Estimated by a model fitted to DFT

Compound & Theory & Remark & Work of separation [J/m²] \\
\hline
Be(0001) on HfO2(101) (tetragonal zirconia structure) & ML-estimated r²SCAN+rVV10 & this method failed a lab check: a work of adhesion's change between two substrates & 1.19 \\
tetragonal Zr$_3$GeO$_8$ (001) deposited on β-CdUO$_4$ (010) & ML-estimated r²SCAN+rVV10 & - & 0.87 \\
cubic Nb$_3$Al$_2$C (100) deposited on tetragonal InBi (001) & ML-estimated r²SCAN+rVV10 & - & 1.75 \\
L10 NbIr (100) deposited on orthorhombic CaZrO$_3$ (100) & ML-estimated r²SCAN+rVV10 & this method failed a lab check: work of separation & 2.36 \\
fcc Co (110) deposited on cubic LaSn$_3$ (110) & ML-estimated r²SCAN+rVV10 & - & 3.08 \\
hexagonal Zr$_3$Al$_3$C$_5$ (0001) deposited on tetragonal Ti$_5$Si$_4$ (100) & ML-estimated r²SCAN+rVV10 & - & 2.64 \\
film of Y (0001) on B-terminated MoB$_2$ (0001) (rhombohedral MoB$_2$ structure) & ML-estimated r²SCAN+rVV10 & this method has passed no lab check, and failed one on pairs that react & 4.48 \\
orthorhombic RuB$_2$ (110) deposited on MAX-phase Ti$_2$AlN (0001) & ML-estimated r²SCAN+rVV10 & - & 5.35 \\
FeB-type ZrGe (110) deposited on trigonal SrZn$_2$P$_2$ (10$\bar{1}$1) & ML-estimated r²SCAN+rVV10 & this method failed a lab check: work of separation & 0.95 \\
tetragonal Ti$_5$Si$_4$ (001) deposited on orthorhombic CaTi$_2$O$_4$ (001) & ML-estimated r²SCAN+rVV10 & - & 2.23 \\
tetragonal MgH$_2$ (100) deposited on cubic CdF$_2$ (110) & ML-estimated r²SCAN+rVV10 & - & 1.59 \\
tetragonal MoSi$_2$ (110) deposited on α-Ga (001) & ML-estimated r²SCAN+rVV10 & - & 2.25 \\
Pbam Y4C5(010) on P6/mmm SrPd5(10-10) & ML-estimated r²SCAN+rVV10 & - & 3.34 \\
α-Pt$_2$Si (112) deposited on cubic GaN (110) & ML-estimated r²SCAN+rVV10 & this method failed a lab check: work of separation & 2.19 \\
tetragonal NbAs (001) deposited on orthorhombic V$_2$B$_3$ (010) & ML-estimated r²SCAN+rVV10 & - & 4.57 \\
rock-salt MgO (100) deposited on tetragonal Cu$_2$HgSiTe$_4$ (001) & ML-estimated r²SCAN+rVV10 & - & 0.52 \\
cubic Pd$_3$Sn (111) deposited on tetragonal MoO$_2$ (100) & ML-estimated r²SCAN+rVV10 & - & 1.13 \\
bcc W (110) deposited on zinc-blende BeTe (100) & ML-estimated r²SCAN+rVV10 & this method failed a lab check: work of separation & 2.16 \\
Pm-3m Ti3InN(110) on Fm-3m PbSe(100) & ML-estimated r²SCAN+rVV10 & this method failed a lab check: work of separation & 2.58 \\
tetragonal Sn (100) deposited on orthorhombic IrGe (101) & ML-estimated r²SCAN+rVV10 & - & 1.89 \\
Fm-3m NaH(100) on I4/mmm Ba2ZrS4(001) & ML-estimated r²SCAN+rVV10 & - & 0.32 \\
orthorhombic FeAl$_6$ (001) deposited on fcc Pd (100) & ML-estimated r²SCAN+rVV10 & - & 5.01 \\
P4/mmm PdHg(110) on Cmc21 Sr2Nb2O7(010) & ML-estimated r²SCAN+rVV10 & this method failed a lab check: work of separation & 0.47 \\
AgMg(110) on WO2(100) (tugarinovite structure) & ML-estimated r²SCAN+rVV10 & this method has passed no lab check, and failed one on pairs that react & 1.63 \\